Estimated by a model fitted to DFT

Compound	Space group	System	Theory	Result
wurtzite aluminium nitride	-	defect pair of selenium at the nitrogen position and sulfur at the nitrogen position (Se_N–S_N)	surrogate HSE06	complex binding energy (n-type limit, E_F = E_c, energy released on pairing) 0.29 eV
C-type scandium(III) oxide	-	defect pair of silicon at the oxygen position and lithium at the scandium position (Si_O–Li_Sc)	ML-HSE06	complex binding energy (Li_Sc²⁻ + Si_O⁶⁺ → (Li_Sc–Si_O)⁴⁺, energy released on pairing) 4.66 eV
elemental silicon-I	-	defect pair of manganese in an interstitial position and copper in an interstitial position (Mnᵢ–Cuᵢ)	estimated HSE06	complex binding energy (Cuᵢ⁰ + Mnᵢ⁰ → (Cuᵢ–Mnᵢ)⁰, energy released on pairing) 0.87 eV
wurtzite GaN	P63mc	S on N's site next to interstitial C	estimated HSE06	complex binding energy (S_N⁺ + Cᵢ⁰ → (S_N–Cᵢ)⁺, energy released on pairing) -0.14 eV
zinc-blende SiGe	F-43m	B on Si's site next to Nb on Si's site, an ordered alloy	ML-estimated HSE06	complex binding energy (B_Si⁻ + Nb_Si⁺ → (B_Si–Nb_Si)⁰, energy released on pairing) 0.32 eV
rutile titanium(IV) oxide	P4₂/mnm, tetragonal	defect pair of sulfur at the oxygen position and lanthanum at the titanium position (S_O–La_Ti)	surrogate HSE06	complex binding energy (neutral defects, energy released on pairing) 0.72 eV
rutile SnO2	P42/mnm	Ag on Sn's site next to C on O's site	ML-estimated HSE06	complex binding energy (Ag_Sn³⁻ + C_O²⁺ → (Ag_Sn–C_O)⁻, energy released on pairing) 3.72 eV
cubic yttrium(III) oxide	-	defect pair of indium at the yttrium position and aluminum at the yttrium position (In_Y–Al_Y)	ML-predicted HSE06	complex binding energy (Al_Y⁰ + In_Y²⁻ → (Al_Y–In_Y)²⁻, energy released on pairing) 0.46 eV
HfSiO4	I41/amd	Si on Hf's site next to Sn on Si's site	ML-predicted HSE06	complex binding energy (Si_Hf²⁻ + Sn_Si⁰ → (Si_Hf–Sn_Si)²⁻, energy released on pairing) 1.07 eV
4H-carborundum	P6₃mc, hexagonal	defect pair of yttrium at the silicon position and phosphorus at the carbon position (Y_Si–P_C)	estimated HSE06	complex binding energy (p-type limit, E_F = E_v, energy released on pairing) 0.06 eV
zinc-blende gallium(III) antimonide	-	defect pair of lithium in an interstitial position and carbon in an interstitial position (Liᵢ–Cᵢ)	ML-HSE06	complex binding energy (E_F = E_v + E_g/2, energy released on pairing) 0.5 eV
monoclinic HfO2	P21/c	K on Hf's site next to Zr on Hf's site	surrogate HSE06	complex binding energy (K_Hf⁺ + Zr_Hf⁰ → (K_Hf–Zr_Hf)⁺, energy released on pairing) -0.07 eV